compound, space group, case, theory, remark, result
hexagonal La3LiGeS7, "P6_3, hexagonal", -, ML-DFT-r2SCAN, -, ε(0) 16
Hf3Sn2S8, P21/c, -, ML-DFT-r2SCAN, -, optical permittivity ε_opt 8
orthorhombic In3Ga4FeO12, "Fddd, orthorhombic", -, ML-DFT-r2SCAN, -, bulk modulus 193 GPa
rhombohedral Tb2Ru5Ge2, "R-3, rhombohedral", -, ML-DFT-r2SCAN, 4f levels left out, predicted E_gap 0.0 eV
BaCdGa4O8, C2, -, ML-r2SCANh, -, predicted E_gap 3.9 eV
monoclinic Mg2Cd2TeSe3, "C2, monoclinic", lithium atom occupying a magnesium lattice site (LiMg), ML-r2SCAN+rVV10 with HSE06 band edges, further charges may be stable, (−1/0) level relative to the valence band maximum 0.5 eV
cubic Na3Rh4Ga4, "I-43m, cubic", -, ML-DFT-r2SCAN, -, shear modulus 34 GPa
amorphous Al0.73La0.17Mg0.1O1.45, -, -, ML-r2SCAN+rVV10, a learned potential made the glass, mass density (ρ) 3.8 g/cm3
amorphous Cu0.79P0.09Mo0.09C0.03, -, -, ML-DFT-r2SCAN, a learned potential made the glass; the modulus is about 15% above a fully relaxed glass's, modulus of elasticity 94 GPa
orthorhombic BaSn2O5, "Pbam, orthorhombic", "neutral vacancy on the oxygen sublattice (VO), O-rich regime", ML-r2SCAN+rVV10, -, defect formation energy 4.1 eV
P63/mmc Zr2InN(0001) on I-42m Cu2HgGeS4(001), -, -, ML-r2SCAN+rVV10 with HSE06 band edges, this method failed a lab check, Ec − EF at the interface 0.6 eV
amorphous Se0.53Sb0.25Ge0.14Fe0.08, -, -, ML-r2SCAN+rVV10, a learned potential made the glass, mass density (ρ) 5.0 g/cm3
monoclinic Ba4Ir3C5, "C2/m, monoclinic", -, ML-DFT-r2SCAN, -, formation enthalpy -0.2 eV atom⁻¹
K2SiO2(OH)2·5H2O, P21, -, ML-r2SCAN+rVV10, -, effective mass (holes) 23 m0
N dissolved in Co (hcp) at 600 K, -, -, ML-DFT-r2SCAN, -, intergranular segregation free energy -0.5 eV
cubic KZnF3(110) on hexagonal AgCoO2(0001), -, -, ML-r2SCAN+rVV10 with HSE06 band edges, -, Ev(film) - Ev(substrate) -3.5 eV
orthorhombic MnNiSn, "Pnma, orthorhombic", (100) surface, ML-DFT-r2SCAN, -, work function Φ 4.0 eV
hexagonal carbon, "P6_3/mmc, hexagonal", dilute Ca solute, ML-r2SCAN+rVV10, -, impurity solution energy relative to its pure element 6.8 eV
fcc Cu(111)/tetragonal InGaAs2(100) [zincblende (110)] stack, -, -, ML-r2SCAN+rVV10 with HSE06 band edges, this method failed a lab check, Ec − EF at the interface 0.0 eV
tetragonal Na9Zn6Au3N2O22, "P-4, tetragonal", -, ML-DFT-r2SCAN, -, bulk modulus 61 GPa
orthorhombic Pu2Si3, "Cmcm, orthorhombic", (111) surface, an ML model of the study of adsorption in HSE06 (starting from r2SCAN's structures), -, HSE06 adsorption energy of H2O -0.6 eV
tetragonal ZrIrLi5, "P4/mmm, tetragonal", -, ML-DFT-r2SCAN, -, plasma energy ħω_p 3.6 eV
orthorhombic CdC10N2H8Cl2, "Cmmm, orthorhombic", -, ML-r2SCAN+rVV10, -, effective mass (holes) 2.0 m0
orthorhombic Ta7NbAs8O40, "Pmn2_1, orthorhombic", -, ML-r2SCAN+U+rVV10, -, ε(0) 15
amorphous As0.45Se0.3Si0.15S0.1, -, -, ML-DFT-HSE06, a learned potential made the glass, predicted band gap excluding tail states 2.2 eV
amorphous Te0.42Si0.42Ge0.16, -, -, ML-r2SCAN+rVV10, a learned potential made the glass, mass density (ρ) 4.3 g/cm3
orthorhombic NiIn5, "Pmma, orthorhombic", (001) surface, ML-RPBE, -, DFT-RPBE adsorption energy E_ads of N 1.2 eV
film of HfPd3 on GaN(000-1), -, -, ML-r2SCAN with HSE06 band edges, this method failed a lab check, Ec − EF at the interface 1.1 eV
cubic Pr8Am4Sc9Sb3O36, "Im-3m, cubic", -, ML-DFT-HSE06, 4f levels left out, predicted E_gap 1.6 eV
interface between Al(001) and LiTaO3(10−10) (lithium niobate type), -, -, ML-r2SCAN+rVV10, this method failed a lab check, work of separation 1.0 J/m2
amorphous Hf0.6Ta0.4O1.34N0.57/InP interface, -, -, ML-r2SCAN with hybrid band edges, a learned potential made the glass; this method failed a lab check, Ec(insulator) - Ec(semiconductor) 1.6 eV
tetragonal Ti2Ni2Ru3Pt3Au6, "P4/mmm, tetragonal", -, ML-DFT-r2SCAN, -, shear modulus 63 GPa